These calculated values have been blurred a little, so none is exact

We ran approximate DFT-HSE06 on a pair made of a Li-on-Al substitution and a Ca-on-Al substitution in wurtzite aluminum nitride [P63mc] and found that its binding energy of the complex (energy cost of separating the pair) for Ca_Al^{0} + Li_Al^{0} ⇌ (Ca_Al–Li_Al)^{0} is 1.19 eV. We ran approximate DFT-HSE06 on Y on Zr's site next to interstitial H in monoclinic ZrO2 [P21/c] and found that its E_CBM - E(0/+) is 5.35 eV. We ran approximate DFT-r2SCAN on K hopping between interstitial positions in cubic ZnSe (zinc selenide) [F-43m] (zinc-blende, q=+1) and found that its 3D migration energy barrier Em is 0.47 eV. When a pair made of a Zr-on-Hf substitution and a Ca-on-Hf substitution in monoclinic hafnium oxide [P21/c] is calculated with approximate DFT-HSE06 (remark: the host may rearrange around Ca_Hf–Zr_Hf(0); the host may rearrange around Ca_Hf(0)), the binding energy of the complex (energy cost of separating the pair) for neutral pair from neutral constituents is 0.33 eV. We ran approximate DFT-HSE06 on a pair made of an interstitial N atom and a P-on-C substitution in 4H-silicon carbide (remark: N_i can rearrange into a lower defect) and found that its binding energy of the complex (energy cost of separating the pair) for EF at midgap is 0.19 eV. We ran approximate DFT-HSE06 on a pair made of a Zr-on-Al substitution and a Zr-on-Al substitution in sapphire (alumina) and found that its binding energy of the complex (energy cost of separating the pair) for Zr_Al^{0} + Zr_Al^{0} ⇌ (Zr_Al–Zr_Al)^{0} is 1.55 eV. We ran approximate DFT-HSE06 on a pair made of a N-on-O substitution and an Al-on-Mg substitution in rock-salt magnesium oxide and found that its binding energy of the complex (energy cost of separating the pair) for Al_Mg^{+} + N_O^{+} ⇌ (Al_Mg–N_O)^{2+} is -0.39 eV. We ran approximate DFT-HSE06 on Cl hopping between interstitial positions in tetragonal TiO2 (titanium dioxide) [P42/mnm] (rutile, q=+1) and found that its barrier to migration in the [0 0 1] direction is 1.3 eV. We ran approximate DFT-HSE06 on a pair made of a Si-on-Al substitution and a N-on-O substitution in rhombohedral lanthanum aluminate [R-3c] and found that its E(+/4+) - E_VBM is 0.91 eV. When a pair made of a Ge-on-Si substitution and an Al-on-Si substitution in beta-silicon nitride is calculated with approximate DFT-HSE06 (remark: Al_Si–Ge_Si(-3) has rearranged away from the named sites; some electrons of Al_Si–Ge_Si(-3) may be the host's own), the E(3-/-) - E_VBM is 4.93 eV. When a pair made of a Cd-on-Ga substitution and a C-on-N substitution in α-gallium nitride is calculated with approximate DFT-HSE06, the binding energy of the complex (energy cost of separating the pair) for C_N^{+} + Cd_Ga^{+} ⇌ (C_N–Cd_Ga)^{2+} is 2.72 eV. When a pair made of an interstitial H atom and a W-on-Mo substitution in 2H-molybdenum disulfide is calculated with approximate DFT-HSE06, the binding energy of the complex (energy cost of separating the pair) for W_Mo^{0} + H_i^{0} ⇌ (W_Mo–H_i)^{0} is -0.16 eV. When P on Si's site next to interstitial O in α-quartz SiO2 [P3221] is calculated with approximate DFT-HSE06, the binding energy of the complex (energy cost of separating the pair) for P_Si^{+} + O_i^{2-} ⇌ (P_Si–O_i)^{-} is 2.42 eV. We ran approximate DFT-HSE06 on a pair made of a substitutional P impurity and a substitutional As impurity in cubic diamond (carbon) (remark: As_C–P_C(0) has rearranged away from the named sites; the host may rearrange around As_C–P_C(0)) and found that its binding energy of the complex (energy cost of separating the pair) for As_C^{0} + P_C^{0} ⇌ (As_C–P_C)^{0} is 1.45 eV. We ran approximate DFT-r2SCAN on H hopping between interstitial positions in orthorhombic YF3 (yttrium fluoride) [Pnma] (orthorhombic, q=+1) and found that its E_mig within the (0 1 0) plane is 0.74 eV. We ran approximate DFT-HSE06 on a pair made of an interstitial F atom and a substitutional In impurity in α-germanium and found that its binding energy of the complex (energy cost of separating the pair) for EF at midgap is 0.08 eV. When a pair made of a N-on-O substitution and a F-on-O substitution in beta-gallium oxide is calculated with approximate DFT-HSE06, the binding energy of the complex (energy cost of separating the pair) for F_O^{+} + N_O^{0} ⇌ (F_O–N_O)^{+} is -0.36 eV. We ran approximate DFT-r2SCAN on As migration by the interstitial mechanism in In2O3 [Ia-3] (bixbyite, charge +5) (remark: r2SCAN's barrier changed by -0.31 eV from the smaller supercell to the larger, so it may not be converged in the cell's size; In r2SCAN a form with the displaced host atom further from the guest, or the host further rearranged, lies up to 0.2 eV below the lowest compact form) and found that its 3D migration energy barrier Em is 0.93 eV. When a pair made of an O monovacancy and a Si-on-Hf substitution in monoclinic ordered Hf0.5Zr0.5O2 [Pc] (alloy with ordered site occupancy) is calculated with approximate DFT-HSE06, the E_CBM - E(0/2+) is 1.4 eV. When In on Ga's site next to Zn on Ga's site in zinc-blende GaAs [F-43m] is calculated with approximate DFT-HSE06, the binding energy of the complex (energy cost of separating the pair) for In_Ga^{0} + Zn_Ga^{-} ⇌ (In_Ga–Zn_Ga)^{-} is 0.19 eV. When Mg hopping between interstitial positions in hexagonal ZnO (zinc oxide) [P63mc] (wurtzite, q=+2) is calculated with approximate DFT-r2SCAN, the E_mig within the (0 0 1) plane is 1 eV. We ran approximate DFT-r2SCAN on Fe hopping between interstitial positions in cubic Y2O3 (yttrium oxide) [Ia-3] (bixbyite, q=+3, unpaired electrons: 5) and found that its 3D migration energy barrier Em is 1.26 eV. We ran approximate DFT-r2SCAN on diffusion of Zn-site Sn via Zn vacancies in cubic ZnS (zinc sulfide) [F-43m] (zinc-blende, q=0) and found that its 3D migration energy barrier Em is 1.47 eV.